At the ML-r2SCAN+rVV10 level, one copper and one titanium atom with their lattice sites swapped in CuTiO₃ (space group Pmma, #51) (charge: 0) shows a ΔE for site exchange of a nearby atom pair of 1.25 eV. According to ML-r2SCAN+U, one zinc and one nickel atom with their lattice sites swapped in ZnNi₄O₈ (space group R-3m, #166) (charge: 0) has a ΔE for site exchange of a nearby atom pair of 0.10 eV. At the ML-r2SCAN level, one copper and one zirconium atom with their lattice sites swapped in ZrCuAl₂ (space group P4/mmm, #123) (charge: 0) shows a ΔE for site exchange of a nearby atom pair of 2.03 eV. According to ML-r2SCAN, Al and Zn on each other's sites in Zn2AlO2P (space group Cmc21) (charge: 0) has a ΔE for site exchange of a nearby atom pair of 1.20 eV. At the ML-r2SCAN level, one magnesium and one calcium atom with their lattice sites swapped in MgCa₇O₈ (space group P3m1, #156) (charge: 0) shows a ΔE for site exchange of a nearby atom pair of -0.07 eV. At the ML-r2SCAN+U level, Lu and F on each other's sites in LuMnF7 (space group P21/m) (charge: 0) shows a ΔE for site exchange of a nearby atom pair of 7.02 eV. According to ML-r2SCAN, La and Sc on each other's sites in LaSc5Zn4 (space group P4/mmm) (charge: 0) has a ΔE for site exchange of a nearby atom pair of 0.26 eV. According to ML-r2SCAN, Cl and O on each other's sites in LuOCl (space group R-3m) (charge: 0) has a ΔE for site exchange of a nearby atom pair of 4.43 eV. According to ML-r2SCAN, one scandium and one zirconium atom with their lattice sites swapped in Zr₅Sc₄ (space group P6₃/mcm, #193) (charge: 0) has a ΔE for site exchange of a nearby atom pair of 0.18 eV. At the ML-r2SCAN level, one gallium and one palladium atom with their lattice sites swapped in PdGa (space group Pm-3m, #221) (charge: 0) shows a ΔE for site exchange of a nearby atom pair of 1.42 eV. At the ML-r2SCAN level, Nd and La on each other's sites in NdLaSi (space group I4/mmm) (charge: 0) shows a ΔE for site exchange of a nearby atom pair of 0.04 eV. According to ML-r2SCAN, Sr and C on each other's sites in Sr14C19 (space group R-3c) (charge: 0) has a ΔE for site exchange of a nearby atom pair of 4.90 eV. According to ML-r2SCAN, one germanium and one tellurium atom with their lattice sites swapped in ZnGeTeO₆ (space group P3c1, #158) (charge: 0) has a ΔE for site exchange of a nearby atom pair of 1.05 eV. At the ML-r2SCAN level, one rhodium and one barium atom with their lattice sites swapped in Ba₂RhO₄ (space group I4₁/acd, #142) (charge: 0) shows a ΔE for site exchange of a nearby atom pair of 5.16 eV. According to ML-r2SCAN, one hafnium and one fluorine atom with their lattice sites swapped in Cs₃HfF₇ (space group Cm, #8) (charge: 0) has a ΔE for site exchange of a nearby atom pair of 6.86 eV. At the ML-r2SCAN level, one gold and one lanthanum atom with their lattice sites swapped in La₄Au₂N (space group I4₁/amd, #141) (charge: 0) shows a ΔE for site exchange of a nearby atom pair of 2.81 eV. According to ML-r2SCAN, Rh and Sn on each other's sites in RhSn2 (space group Cmce) (charge: 0) has a ΔE for site exchange of a nearby atom pair of 2.83 eV. At the ML-r2SCAN level, Nb and Zn on each other's sites in Nb4Zn5 (space group I4/mmm) (charge: 0) shows a ΔE for site exchange of a nearby atom pair of 1.12 eV. According to ML-r2SCAN, Cu and S on each other's sites in BiCuS (space group Pnma) (charge: 0) has a ΔE for site exchange of a nearby atom pair of 2.10 eV. At the ML-r2SCAN+rVV10 level, one tellurium and one titanium atom with their lattice sites swapped in TiTe₅ (space group Cmcm, #63) (charge: 0) shows a ΔE for site exchange of a nearby atom pair of 2.37 eV. At the ML-r2SCAN+rVV10 level, one tin and one silicon atom with their lattice sites swapped in SnSiTe₃ (space group P-31m, #162) (charge: 0) shows a ΔE for site exchange of a nearby atom pair of 1.11 eV. At the ML-r2SCAN level, one strontium and one palladium atom with their lattice sites swapped in Li₅Sr₂Pd₅ (space group Pmmm, #47) (charge: 0) shows a ΔE for site exchange of a nearby atom pair of 2.67 eV. According to ML-r2SCAN+rVV10, one phosphorus and one antimony atom with their lattice sites swapped in Ga₂SbP (space group P-4m2, #115) (charge: 0) has a ΔE for site exchange of a nearby atom pair of -0.22 eV. At the ML-r2SCAN level, O and Ru on each other's sites in BaRuV2O8 (space group P-3) (charge: 0) shows a ΔE for site exchange of a nearby atom pair of 6.22 eV.